Task: estimate the ML-r²SCAN+rVV10 result for PdCu3(110) grown on PrOI(001), coincidence cell 2.
Answer: interfacial dipole 0.90 eV

Q: What does ML-r²SCAN+rVV10 give for ScNi2(100) grown on tetragonal GeO2(100)?
A: The interfacial dipole is -2.33 eV.

Task: estimate the ML-r²SCAN+rVV10 result for Ti2AlC(0001) grown on KAs(001).
Answer: interfacial dipole 3.15 eV

Q: What does ML-r²SCAN+rVV10 give for P3221 SiO2(01-11) on F-43m HfPdSn(100)?
A: The interfacial dipole is 1.60 eV.

Task: estimate the ML-r²SCAN+rVV10 result for CaWO4(001) grown on ScNbO4(010).
Answer: interfacial dipole 0.08 eV

Q: What does ML-r²SCAN+rVV10 give for SrIn2P2(10-12) grown on FeBO3(10-14)?
A: The interfacial dipole is -1.68 eV.

Task: estimate the ML-r²SCAN+rVV10 result for RuAl(110) grown on GdNbO4(010).
Answer: interfacial dipole 0.75 eV

Q: What does ML-r²SCAN+rVV10 give for La2Si2O7(001) grown on ScAl3C3(0001)?
A: The interfacial dipole is 0.70 eV.